Machine-learning estimates (not calculations):

When Y4SnCBi (Cmcm) is calculated with ML-r²SCAN, the predicted bandgap is 0.0 eV.
We ran ML-r²SCAN on ZnPtCoTi (F-43m) and found that its predicted bandgap is 0.0 eV.
We ran ML-r²SCAN+rVV10 on Ge3Sb (Im-3m) and found that its predicted bandgap is 0.0 eV.
When InTe2Ir7PdAu4 (Cmce) is calculated with ML-r²SCAN, the predicted bandgap is 0.0 eV.
When C6H10ClNO (C2/c) is calculated with ML-optB86b-vdW, the predicted bandgap is 3.8 eV.
We ran ML-r²SCAN+rVV10 on Pd2IrGa10AlSc2 (P4/nmm) and found that its predicted bandgap is 0.0 eV.
We ran ML-r²SCAN on VMoCr2 (P4/mmm) and found that its predicted bandgap is 0.0 eV.
We ran ML-r²SCAN on Re2W3Ba3K2O20 (I4_1/a) and found that its predicted bandgap is 3.9 eV.
When Ga2NiSc5 (Pbam) is calculated with ML-r²SCAN, the predicted bandgap is 0.0 eV.
When BiMoO4 (I-4m2) is calculated with ML-r²SCAN, the predicted bandgap is 0.0 eV.
We ran ML-r²SCAN+U on Mg2Ge3S8 (P6_3mc) and found that its predicted bandgap is 0.7 eV.
We ran ML-r²SCAN+U on MoTa2Ba3O9 (P-3m1) and found that its predicted bandgap is 0.0 eV.
When La2SbF3 (P-3m1) is calculated with ML-r²SCAN+rVV10, the predicted bandgap is 1.0 eV.
When W2NiRhB2 (I4/mmm) is calculated with ML-r²SCAN, the predicted bandgap is 0.0 eV.
We ran ML-r²SCAN on NiSi4O2 (P-3m1) and found that its predicted bandgap is 0.0 eV.
When Re2W2ScC4 (P3m1) is calculated with ML-r²SCAN, the predicted bandgap is 0.0 eV.